Learned estimates of DFT results for known or invented materials.

Calculations on a film of crystalline Os₃Ru on a-Al₂O₃, with 7 O/nm² at the interface with ML-r2SCAN meta-GGA (remark: a learned potential made the glass; this method failed a lab check) yield an effective work function of 6.12 eV.
With ML-r2SCAN meta-GGA, we obtain for a film of largely disordered Pt₃Zr on a-ZrO₂ (remark: a learned potential made the glass; this method failed a lab check) an effective work function of 4.28 eV.
With ML-r2SCAN meta-GGA, we obtain for a film of crystalline Cr₃Nb on a-ZrO₂, with 2 O/nm² at the interface (remark: a learned potential made the glass; this method failed a lab check) an effective work function of 3.83 eV.
Calculations on a film of largely disordered La₃Mg on a-HfO₂ with ML-r2SCAN meta-GGA (remark: a learned potential made the glass; this method failed a lab check) yield an effective work function of 3.30 eV.
With ML-r2SCAN meta-GGA, we obtain for AlMo on amorphous HfO2 (remark: a learned potential made the glass; this method failed a lab check) an effective work function of 3.59 eV.
Calculations on a film of HfV on a-ZrO₂ with ML-r2SCAN meta-GGA (remark: a learned potential made the glass; this method failed a lab check) yield an effective work function of 3.72 eV.
Calculations on a film of crystalline HfTiC₂ on a-ZrO₂ with ML-r2SCAN meta-GGA (remark: a learned potential made the glass; this method failed a lab check) yield an effective work function of 4.59 eV.
Calculations on a film of crystalline TaPtC₂ on a-HfO₂, with 4.5 O/nm² at the interface with ML-r2SCAN meta-GGA (remark: a learned potential made the glass; this method failed a lab check) yield an effective work function of 4.30 eV.
Calculations on a film of CrTi on a-Al₂O₃, with 7 O/nm² at the interface with ML-r2SCAN meta-GGA (remark: a learned potential made the glass; this method failed a lab check) yield an effective work function of 3.92 eV.
With ML-r2SCAN meta-GGA, we obtain for a film of Sr₃Au on a-Al₂O₃, with 7 O/nm² at the interface (remark: a learned potential made the glass; this method failed a lab check) an effective work function of 3.42 eV.
With ML-r2SCAN meta-GGA, we obtain for Pt3Bi on amorphous Al2O3 with 4.5 O/nm² between them (remark: a learned potential made the glass; this method failed a lab check) an effective work function of 5.52 eV.
Calculations on a film of largely disordered Al₃Pt on a-HfO₂, with 2 O/nm² at the interface with ML-r2SCAN meta-GGA (remark: a learned potential made the glass; this method failed a lab check) yield an effective work function of 3.51 eV.